Estimated by a model fitted to DFT

When SrPd5(0001) (P6/mmm) deposited on YScO3(110) (Pnma) is calculated with ML-predicted r²SCAN+rVV10 (remark: this method failed a lab check: work of separation), the work of separation W_sep is 1.56 J m-2.
We ran ML-predicted r²SCAN+rVV10 on LaMg(100) (Pm-3m) deposited on SrGa4(112) (I4/mmm) and found that its work of separation W_sep is 1.79 J m-2.
We ran ML-predicted r²SCAN+rVV10 on Pm-3m ScAl3(111) on R-3m B13C2(01-12) and found that its work of separation W_sep is 3.58 J m-2.
We ran ML-predicted r²SCAN+rVV10 on Ag(001) deposited on TaN-ended Ta2N(−12−11) (ε-Fe2N structure) (remark: this method has passed no lab check, and failed one on pairs that react) and found that its work of separation W_sep is 2.68 J m-2.
We ran ML-predicted r²SCAN+rVV10 on Pb(111) on WSi2(110) (molybdenum disilicide structure) (remark: this method has passed no lab check, and failed one on pairs that react) and found that its work of separation W_sep is 1.53 J m-2.
When Pt2Ge3(100) (Pnma) deposited on Nb3S4(10-10) (P6_3/m) is calculated with ML-predicted r²SCAN+rVV10, the work of separation W_sep is 1.8 J m-2.
When V3Sb(111) (Pm-3n) deposited on Ni2In3(0001) (P-3m1) is calculated with ML-predicted r²SCAN+rVV10, the work of separation W_sep is 2.79 J m-2.
We ran ML-predicted r²SCAN+rVV10 on CrB4(100) (Pnnm) deposited on LiCoO2(0001) (R-3m) (remark: this method failed a lab check: work of separation) and found that its work of separation W_sep is 2.26 J m-2.
When HfW2(111) (Fd-3m) deposited on NaRhO2(0001) (R-3m) is calculated with ML-predicted r²SCAN+rVV10 (remark: this method failed a lab check: work of separation), the work of separation W_sep is 1.83 J m-2.
We ran ML-predicted r²SCAN+rVV10 on R-3m HgIn(01-12) on P-6m2 WC(11-20) and found that its work of separation W_sep is 2.31 J m-2.
We ran ML-predicted r²SCAN+rVV10 on Nb21S8(100) (I4/m) deposited on YN(100) (Fm-3m) (remark: this method failed a lab check: work of separation) and found that its work of separation W_sep is 2.07 J m-2.
We ran ML-predicted r²SCAN+rVV10 on MnSb(10-10) (P6_3/mmc) deposited on PdS2(001) (Pbca) (remark: this method failed a lab check: work of separation) and found that its work of separation W_sep is 0.37 J m-2.
When Fm-3m CaSe(100) on F-43m BeTe(100) is calculated with ML-predicted r²SCAN+rVV10, the work of separation W_sep is 0.84 J m-2.
When LaZn5(11-21) (P6/mmm) deposited on Al(111) (Fm-3m) is calculated with ML-predicted r²SCAN+rVV10, the work of separation W_sep is 2.01 J m-2.
We ran ML-predicted r²SCAN+rVV10 on Cu(110) (Fm-3m) deposited on NaCl(100) (Fm-3m) (remark: this method failed a lab check: work of separation) and found that its work of separation W_sep is 0.46 J m-2.
When HfTe5(010) (Cmcm) deposited on Rh(111) (Fm-3m) is calculated with ML-predicted r²SCAN+rVV10, the work of separation W_sep is 1.33 J m-2.